Values estimated by a neural network for known or invented materials (not first-principles results).

We ran ML-r²SCAN+rVV10 on AlInAs$_2$(100) [P$\bar{4}$m2] [zincblende (110)] on top of NbAs(001) [I4$_1$md], fit 2 (remark: this method failed a lab check) and found that its work of separation is 2.8 J/m².

We ran ML-r²SCAN+rVV10 on melt-quenched amorphous Ge–Te–Se (11 at.% Ge, 30 at.% Te and 59 at.% Se) (remark: a learned potential made the glass) and found that its density is 4.8 g/cm³.

When interstitial H in PtP2 [Pa-3] (in the growth that favours it most) is calculated with ML-r²SCAN with HSE06 band edges (remark: further charges may be stable), the formation energy with Fermi level in mid gap is 2.3 eV.

When a beryllium atom occupying an aluminum lattice site in Na$_2$AlCd$_2$In$_2$SbTe$_6$ [P1] (in the growth that favours it most) is calculated with ML-r²SCAN+rVV10 with HSE06 band edges (remark: further charges may be stable), the formation energy with Fermi level in mid gap is 0.5 eV.

When PdCu$_6$Au$_6$Zn$_3$ [P$\bar{4}$2m] is calculated with ML-DFT-r2SCAN, the plasma frequency is 6.9 eV.

We ran ML-r²SCAN+rVV10 with HSE06 band edges on Ce(001) on a Sr-terminated SrSnO$_3$(010) substrate and found that its electron barrier is -0.3 eV.

When a sulfur atom occupying a fluorine lattice site in ZnTaO$_3$F [P$\bar{1}$] is calculated with ML-DFT-HSE06 (remark: further charges may be stable), the transition level above valence band (0/-1) is 2.8 eV.

We ran an ML model of the study of adsorption in HSE06 (starting from r²SCAN's structures) on GeCo$_7$(114) [I4/mmm] and found that its adsorption energy of Cl by HSE06 is -1.3 eV.

We ran ML-r²SCAN+rVV10 on Tl(0001) on a Ta$_2$B(101) substrate (remark: this method failed a lab check) and found that its work of separation is 2.2 J/m².

When paired As-on-Au and Au-on-As antisites in AuAs$_2$ [P6$_3$/mmc] (charge: 0) is calculated with ML-DFT-r2SCAN, the energy to exchange two nearby atoms is 1.0 eV.

We ran ML-DFT-r2SCAN on U$_2$Mn$_{13}$Si$_3$Ge$_4$N$_3$(012) [Pm] and found that its surface energy is 1.4 J/m2.

We ran ML-DFT-r2SCAN on Zr$_3$Zn$_2$Ga$_7$Cu(0001) [R$\bar{3}$] and found that its surface energy is 1.2 J/m2.